Machine-learning estimates for real and hypothetical materials:

W2Cr3Mn [R-3m] by ML-r2SCAN → interband ε_2 at 1.25 eV 40